Estimates, from a fitted model

# ML-estimated band gap [electronvolts]
F$_{4}$H$_{14}$N$_{3}$O$_{2}$Sm is 6.69
Fe$_{2}$S$_{3}$ is 0.82
Cs0.08Li0.92SbSe2 is 0.83
Al0.5In0.5N is 2.86
SiBi$_{0.71}$As$_{0.29}$Te$_{3}$ is 0.38
CdNa$_{2}$Pr$_{3}$RbTe$_{7}$ is 1.74
AgSe$_{3}$Ta is 0.44
In$_{5}$RbS$_{15}$Sc$_{2}$Zn$_{4}$ is 2.55
Tb(InTe2)3 is 0.70
Ba$_{2}$Ni$_{0.95}$Mg$_{0.05}$CrO$_{6}$ is 1.23
Li$_{4.2}$Al$_{0.8}$TeO$_{6}$ is 5.04
LaYb$_{0.94}$K$_{0.06}$Se$_{3}$ is 1.30
CoCr$_{3}$Ga$_{2}$S$_{8}$ is 0.88
B$_{0.98}$O$_{0.02}$ is 1.79
CdCu$_{3}$LiS$_{4}$ is 1.49
Ce0.9Sm0.1O1.9 is 3.18
Ag$_{6}$Be$_{3}$Se$_{7}$Zn is 1.80
Zn$_{0.951}$Ag$_{0.014}$Cu$_{0.0001}$S is 3.60
Zn0.68Be2.32P2 is 1.54
In$_{4}$S$_{12}$Si$_{3}$ is 2.99
P$_{2}$Pt$_{3}$S$_{8}$ is 2.09
AsNO$_{2}$Rb$_{2}$ (Cmc2$_{1}$) is 3.97
BCsS$_{4}$Si (P2$_{1}$2$_{1}$2$_{1}$) is 3.99
KEr0.75Ho0.25S2 is 3.87
ZnS3 is 2.49
Cr$_{9}$GeNb$_{2}$Se$_{16}$ is 0.68
Be$_{0.25}$Zn$_{0.75}$O is 4.06
Ni$_{7}$O$_{24}$Tl$_{4}$V$_{6}$ is 1.99
Mo$_{0.9}$W$_{0.1}$O$_{2}$ is 1.07
Al$_{2}$GeO$_{5}$ (Pnma) is 7.19
Cd$_{1.5}$Zn$_{1.5}$Sb$_{2}$ is 0.36
As$_{2}$BLi$_{3}$O$_{8}$ is 5.53